Ca4AsS2Br in I4/mmm
functional: ML-r2SCAN meta-GGA
electron effective mass in the ab plane: 0.4 m0

RbVMo2O8 in No. 164
functional: ML-r²SCAN+U
electron effective mass in the ab plane: 5 m0

C12H12Ag2N8Li in No. 114
functional: ML-r²SCAN+rVV10
electron effective mass in the ab plane: 9 m0

CdBi2Te4 in No. 164
functional: ML-r²SCAN+rVV10
electron effective mass in the ab plane: 0.19 m0

Hf2Pt2GaSb in No. 122
functional: ML-r2SCAN meta-GGA
electron effective mass in the ab plane: 0.8 m0

Yb2(CN2)3 in No. 167
functional: ML-r2SCAN meta-GGA
electron effective mass in the ab plane: 25 m0

BaAg4PtBr10 in No. 148
functional: ML-r²SCAN+rVV10
electron effective mass in the ab plane: 1.8 m0

Ba3TiO5 in No. 140
functional: ML-r²SCAN+rVV10
electron effective mass in the ab plane: 1.7 m0

PbCrMnO6 in P-31c
functional: ML-r²SCAN+U
electron effective mass in the ab plane: 2.8 m0

Rb3AgCr2O8 in P-3m1
functional: ML-r2SCAN meta-GGA
electron effective mass in the ab plane: 8 m0

Cs3SrCd2F9 in P-3m1
functional: ML-r²SCAN+rVV10
electron effective mass in the ab plane: 0.5 m0

LiVO3 in P4mm
functional: ML-r2SCAN meta-GGA
electron effective mass in the ab plane: 1.2 m0